Estimates, from a fitted model

# ML-estimated highest zone-centre phonon frequency [cm⁻¹]; ML-estimated hardness H [GPa]
Cu3Te0.97Se0.03S3Cl | 365 2.04
Cs0.1Rb0.9KPdC2 | 1821 2.38
I6 La1 Na3 | 164 0.70
Ag1 Cl1 Te2 | 200 0.83
Eu0.99Sc0.01 | 103 0.177
AgBiAs0.75P1.25Se6 | 420 1.28
orthorhombic Mn1 S2 Tl2 (Ibam) | 294 0.80
Ca4 O3 | 418 4.53
Hf2 N2 O1 | 753 16.7
cubic C1 Ca1 F6 (Fm-3m) | 1152 1.37
Lu2Se3 | 199 2.87
LaAgAs0.6Sb1.4 | 171 2.43
Cl6 K2 Si1 | 468 0.93
Cd1 Cr2 Te4 | 242 2.36
Mg1 N3 O6 Rb1 | 1478 1.47
Cs4 F1 N1 | 350 0.89
F10 K4 Zn3 | 436 1.68
CsEuNb2O7 | 880 6.9
Mo2 O8 Rb1 Sc1 | 969 3.46
Ba3 Ge6 Mg3 O24 Sb4 | 882 4.54
Ga2 P1 Sb1 | 357 6.7
ZrAl3In3F22 | 692 3.64
Cl4 F31 H1 Rb1 Sb3 | 1217 0.93
SiB | 813 18.8
CoC2N2 | 2337 3.69
Li6 O8 Pb2 Sn1 | 632 3.87
H9 K2 Mn1 | 1955 1.37
B4 Ca1 Cu1 O12 | 1443 6.2
Zn0.42Cd0.58Te | 180 0.88
monoclinic Al1 F1 O3 Te1 (P21/c) | 848 6.3
Li0.3Na0.7CNO | 2145 1.17
Ge1 O1 | 571 3.52